ML estimates for real and hypothetical materials (not simulated directly):

## In0.8125Al0.1875As0.4375P0.5625–CdSe0.375S0.625 heterointerface, pseudomorphic on AlAs0.4375Sb0.5625(001)
ML-HSE06+SOC results
estimated E_g(second layer): 1.73 eV

## NdSc3(BO3)4 (C2/c), at 300 K
ML-r2SCAN meta-GGA results
four-phonon share of heat-carrying phonon scattering in per cent: 17.7

## Sr2CoTe2O7 (No. 113)
ML-HSE06 hybrid DFT results
largest atomic magnetic moment: 2.51 μB

## Ta3SeI7 (No. 156)
ML-r2SCAN+rVV10 shifted to the HSE06 gap results
589 nm absorption coefficient due to k-conserving transitions: 9.9 per μm

## HgFe2Te4 (No. 82)
ML-r2SCAN+rVV10 results
average elastic wave velocity v_m: 1.58 km/s

## BaPt9Sn2 (No. 123)
ML-r2SCAN meta-GGA results
imaginary part of the dielectric constant due to interband transitions at 0.5 eV: 43.6

## KTl2AsSe3 (P3)
ML-r2SCAN+SOC results
valence-band spin-splitting strength α_v: 0.2287 eV Å

## CoCuNi6O8 (Pm-3m)
ML-r2SCAN+U shifted to the HSE06 gap results
long-wavelength refractive index: 2.40

## Li6LuV4Cr2 (No. 191)
ML-r2SCAN meta-GGA results
estimated E_g (with SOC): 0.00 eV

## Y3AgSi3Ge2 (No. 189)
ML-r2SCAN meta-GGA results
largest principal plasma frequency: 3.08 eV

## tetragonal CuAl2(110)/chalcopyrite AgInTe2(001)
ML-r2SCAN+rVV10 results
closest atomic contact across the interface: 2.55 Å

## Y8Mg4Ga4Ni3Ag3 (No. 1)
ML-r2SCAN meta-GGA results
crystal density: 5.54 g/cm³